Predictions of a model fitted to DFT for possibly hypothetical materials (not first-principles results)

Calculations on monoclinic Mn3VAs4 (P2/m) with ML-r²SCAN yield an elastic constant C33 of 128 GPa.